The numbers that follow are not calculations or measurements: all are machine-learned estimates of what the specified method would give. Some random noise has been added.

Density functional theory with ML-r2SCAN puts the work of adhesion (energy per area to part the interface into relaxed surfaces, leaving the impurity where the energy is lower) for the Ni(111)/corundum-type Ga2O3(0001) junction incorporating 1.2e15 Si atoms per square centimetre (remark: not checked against measurements) at about 1.0 J/m².
For a system consisting of an interface holding a sheet density of 2.2e14 Cr atoms per cm² between Au(111) and rock salt-type TiN(001) (remark: not checked against measurements), the ML-r2SCAN impurity-modified work of separation is about 1.19 J/m2.
For fluorite-type BaF2(111) coated with Ni(111), with Mn at a dose of 7.6e14 cm^-2 at the boundary (remark: not checked against measurements), we find the ML-r2SCAN relaxed work of adhesion to be 0.9 J/m2.
We report the ML-r2SCAN+rVV10 impurity-modified work of separation for an overlayer of Sn(100) on ε-TaN-type TaN(11-20) with O at an areal density of 10.5 nm^-2 at the buried interface (remark: this method has passed no lab check, and failed one on pairs that react) as 1.31 J/m2.
When Al3Sc(111) bonded to WSi-ended W5Si3-type W5Si3(110) with Mg at 1/4 monolayer coverage in between (remark: not checked against measurements) is treated with ML-r2SCAN, the impurity-modified work of separation is 1.7 J/m2.
